Source of all values: a machine-learned model estimating the named method's output, not calculations or measurements. Some random noise has been added.

ML-HSE06 | the nearest-neighbour pair of interstitial Mo and Sc on the Si sublattice in silicon | binding energy (energy released when two neutral defects form a neutral pair) | 1.89 eV
The entry for the first-neighbour pair formed by a vacant Si site and Ba occupying one Si site in SiGe records the ML-HSE06 pair binding energy (neutral charge states, negative if unbound) as about 2.8 eV.
[ML-HSE06] The interstitial binding energy (relative to the existing neutral cluster and a distant neutral interstitial, positive if bound) for the complex formed when an extra Li atom between lattice sites joins a dopant-vacancy complex of composition In3V in Si is 1.0 eV.
Within the ML-HSE06 approximation, the pair binding energy (neutral charge states, negative if unbound) for a single Co interstitial paired with B occupying one Ge site at nearest-neighbour distance in germanium takes the value 0.75 eV.
Using ML-HSE06, we find that the attachment energy (one extra neutral interstitial joining a neutral cluster, positive if bound) for Al at an interstitial site attached to a vacancy with two Se on neighbouring lattice sites in Ge (Fd-3m) is 3.4 eV.
Within ML-HSE06, the neutral binding energy (referenced to the two isolated neutral defects, positive if pairing is favoured) for SiGe, ordered as zinc blende (the real alloy is random) with one Ta atom in place of a host Ge atom sitting right next to Zn at a site normally held by Ge comes to 1.07 eV.
